formula  space group  method  effective d$_{33}$ along the optimum direction [pC/N]
Be$_{2}$Si$_{2}$As$_{3}$P  C2, monoclinic  ML-r²SCAN  1
La$_{2}$Zn$_{2}$Ga$_{4}$Se$_{11}$  C2, monoclinic  ML-r²SCAN+rVV10 and r²SCAN  5
NaLi$_{2}$B$_{12}$O$_{18}$F$_{3}$  P3, trigonal  ML-r²SCAN  5
V$_{2}$FePtSn$_{2}$  I$\bar{4}$2d, tetragonal  ML-r²SCAN  25
Sr$_{8}$Mg$_{24}$SiGe$_{7}$N$_{32}$  C2, monoclinic  ML-r²SCAN  5
NaBaBe$_{2}$(BO$_{3}$)$_{2}$F  Cc, monoclinic  ML-r²SCAN  3
RbTlCl$_{4}$  P2$_{1}$2$_{1}$2$_{1}$, orthorhombic  ML-r²SCAN+rVV10 and r²SCAN  4
CsFeMoO5  P3121  ML-r²SCAN  7
CaAcAl$_{3}$O$_{7}$  Cmm2, orthorhombic  ML-r²SCAN  5
Ca$_{2}$InWO$_{6}$  P1, triclinic  ML-r²SCAN+U and HSE06  9
half-Heusler ThPtSn  -  ML-r²SCAN  7
BaCaMgAs$_{2}$  Cmc2$_{1}$, orthorhombic  ML-r²SCAN+rVV10 and r²SCAN  16
CsAlP$_{2}$Se$_{7}$  C2, monoclinic  ML-r²SCAN+rVV10 and r²SCAN  12
KB$_{4}$O$_{6}$F  C2, monoclinic  ML-r²SCAN  2
Y3SbS3  R3m  ML-r²SCAN+rVV10 and r²SCAN  7
Mg$_{2}$InWSe$_{6}$  P1, triclinic  ML-r²SCAN+U and HSE06  11
NaAlP$_{2}$O$_{6}$  Fdd2, orthorhombic  ML-r²SCAN  4
CaSr3Bi2O  Pca21  ML-r²SCAN+rVV10 and r²SCAN  20
ordered Zr$_{0.5}$Ti$_{0.5}$S$_{3}$  Pm, monoclinic  ML-r²SCAN+rVV10 and r²SCAN  2
Rb$_{3}$GeNO$_{6}$  R3m, rhombohedral  ML-r²SCAN  5
BaAs$_{4}$  P4$_{1}$2$_{1}$2, tetragonal  ML-r²SCAN  2
Sc2Bi2Te3Se3  R3  ML-r²SCAN+rVV10 and r²SCAN  17
AgZnInSe$_{3}$  Cm, monoclinic  ML-r²SCAN+rVV10 and r²SCAN  5
Cu3MgYO4  C2  ML-r²SCAN  6